These calculated values have been blurred a little, so none is exact

| crystal | system | method | binding energy (> 0 is attractive) for (N_O–N_O)^{2+} from N_O^{+} + N_O^{+} [eV] |
|---|---|---|---|
| ferroelectric orthorhombic HfO2 | complex of nitrogen replacing oxygen and nitrogen replacing oxygen | approximate HSE | 3.08 |